These calculated values have been blurred a little, so none is exact

1. monoclinic HfO2, N atom occupying an O site: approximate HSE06 (remark: the host may rearrange around N_O(+6); N_O(+6) may not be converged; N_O(+5) may not be converged) charge transition level (+6/+5) below the conduction band minimum 5.39 eV
2. α-Al2O3, Mg_Al-V_Al pair: approximate HSE06 (remark: Mg_Al–v_Al can rearrange into a lower defect; v_Al can rearrange into a lower defect) binding energy of the complex formed via Mg_Al(-1) + v_Al(0) → Mg_Al–v_Al(-1) -0.09 eV
3. 4H-SiC (P63mc), first-neighbour pair formed by a vacancy on the Si sublattice and Mg occupying one Si site: approximate HSE06 (remark: Mg_Si–v_Si(-4) may not be converged; Mg_Si–v_Si can rearrange into a lower defect; v_Si can rearrange into a lower defect) association energy for Mg_Si(-2) + v_Si(-2) → Mg_Si–v_Si(-4) -1.12 eV